Estimates, from a fitted model

Columns: ML-estimated band gap [eV]; ML-estimated bulk modulus [GPa]; ML-estimated formation enthalpy [eV/atom]; ML-estimated θ_D [K]; ML-estimated total thermal conductivity [W/(m K)]
NaPPtS$_{4}$ = 2.00, 19.9, -0.65, 190, 1.82
Ag$_{2}$Hg$_{3}$Se$_{4}$ = 0.72, 42.4, -0.20, 138, 0.431
In2HgS1.6O2.4 = 1.84, 103, -1.18, 235, 2.76
Ca2SiPb4Cl4O6 = 3.79, 39.0, -2.11, 211, 0.92
Pbam Ba$_{5}$Si$_{2}$As$_{6}$ = 0.99, 40.1, -1.05, 224, 1.16
Be$_{6}$Si$_{7}$ = 0.64, 103, 0.03, 711, 27.0
Sr$_{3.9}$Ba$_{0.1}$Ir$_{3}$O$_{10}$ = 0.24, 151, -2.03, 335, 2.49
Na$_{0.85}$Tl$_{0.15}$LiHgSe$_{2}$ = 1.47, 31.7, -0.83, 175, 0.58
Na$_{4}$MnSi$_{2}$Se$_{7}$ = 2.59, 29.5, -1.01, 202, 0.94
Mn$_{3}$PSe$_{4}$I = 2.22, 29.8, -0.58, 186, 1.44
BaInCu$_{3}$Se$_{0.05}$S$_{3.95}$ = 1.88, 60, -0.91, 270, 0.82
BaCdGeSe$_{4}$ = 2.55, 30.3, -1.07, 186, 0.80
Zr$_{0.9}$Sc$_{0.1}$O$_{1.9091}$ = 5.34, 185, -3.81, 573, 3.44
I4$_{1}$/amd ScTaS$_{4}$ = 1.48, 55, -1.49, 273, 2.72
Cs2Se = 3.26, 13.8, -1.32, 114, 0.78
Ga$_{2}$Te$_{2}$S = 1.53, 38.5, -0.66, 222, 1.76
K$_{12}$Ag$_{2}$Sn$_{4}$Se$_{15}$ = 2.12, 17.7, -1.03, 165, 0.467
CdSiS$_{3}$ = 3.25, 39.4, -0.84, 263, 1.46
InCdOS = 1.86, 66, -1.08, 219, 3.34
Pd$_{6}$NS$_{5}$Cl = 0.99, 106, -0.32, 248, 3.05
Zn$_{3}$CoAs$_{3}$ = 0.69, 77, -0.27, 300, 2.28
GaAlSnSiS6 = 2.55, 30.9, -0.89, 263, 1.04
BiCuOS$_{0.4}$Se$_{0.6}$ = 0.90, 85, -0.75, 259, 0.83
Cs$_{2}$Tl$_{0.01}$In$_{0.99}$AgBr$_{6}$ = 2.33, 25.5, -1.40, 146, 0.51